Learned estimates of DFT results for possibly hypothetical materials

At the ML-r2SCAN+rVV10 with HSE06 band edges level, R-3m Ca2AsI(10-14) on Pmn21 AgCd2GaS4(100) shows a valence offset (film less substrate) of 0.94 eV. At the ML-r2SCAN+rVV10 with HSE06 band edges level, I4/mmm La2O2Te(103) on Pbam Pb3O4(110) shows a valence offset (film less substrate) of 1.35 eV. At the ML-r2SCAN+rVV10 with HSE06 band edges level, cubic lanthanum phosphide (100) covered by eulytite-type bismuth germanate (100) shows a valence offset (film less substrate) of -2.73 eV. According to ML-r2SCAN+rVV10 with HSE06 band edges, Pnma Ca3AsN(110) on Pm-3m LaAlO3(110) has a valence offset (film less substrate) of 4.27 eV. According to ML-r2SCAN+rVV10 with HSE06 band edges, tetragonal copper gallium diselenide (101) covered by trigonal tin disulfide (0001) has a valence offset (film less substrate) of -1.50 eV. At the ML-r2SCAN+rVV10 with HSE06 band edges level, Fm-3m BaTe(100) on Pnma YCuS2(100) shows a valence offset (film less substrate) of 0.71 eV. According to ML-r2SCAN+rVV10 with HSE06 band edges, tetragonal Ca$_{4}$As$_{2}$O (001) covered by cubic zinc selenide (110) has a valence offset (film less substrate) of -0.85 eV. According to ML-r2SCAN+rVV10 with HSE06 band edges, half-Heusler VFeSb (100) covered by cubic rubidium auride oxide (100), lattice match 2 has a valence offset (film less substrate) of -0.51 eV. At the ML-r2SCAN+rVV10 with HSE06 band edges level, cubic boron arsenide (110) covered by orthorhombic silicon disulfide (010) shows a valence offset (film less substrate) of -1.67 eV. At the ML-r2SCAN+rVV10 with HSE06 band edges level, PbFCl-type calcium hydride bromide (001) covered by cubic RuGe (100) shows a valence offset (film less substrate) of 2.97 eV. At the ML-r2SCAN+rVV10 with HSE06 band edges level, rhombohedral Bi$_{2}$Te$_{2}$S (0001) covered by orthorhombic calcium zirconate (010) shows a valence offset (film less substrate) of -1.42 eV. At the ML-r2SCAN+rVV10 with HSE06 band edges level, monoclinic Y$_{2}$MoO$_{6}$ (100) covered by orthorhombic silver(III) oxide (010) shows a valence offset (film less substrate) of -0.22 eV. According to ML-r2SCAN+rVV10 with HSE06 band edges, cubic strontium oxide (100) covered by α-CdP$_{2}$ (100) has a valence offset (film less substrate) of 1.53 eV. According to ML-r2SCAN+rVV10 with HSE06 band edges, M'-GdTaO$_{4}$ (001) covered by α-BiNbO$_{4}$ (010) (remark: 4f levels left out) has a valence offset (film less substrate) of 1.86 eV. At the ML-r2SCAN+rVV10 with HSE06 band edges level, Pnma YCuS2(001) on P63/m Sr3GaN3(0001) shows a valence offset (film less substrate) of -0.33 eV. At the ML-r2SCAN+rVV10 with HSE06 band edges level, cubic calcium sulfide (100) covered by monoclinic niobium pentoxide (100) shows a valence offset (film less substrate) of -2.55 eV.